Machine-learning estimates, not calculations

compound, case, method, result
cuprite (Cu2O), Mn at an interstitial site with substitutional Na on the Cu site as its nearest neighbour, ML-predicted HSE06, Fermi-level-dependent binding energy at the valence band's top 0.26 eV
cubic diamond (C), Be on the C site next to a N atom at an interstitial site, ML-estimated HSE06, fixed-charge binding energy (q = +2) 5.42 eV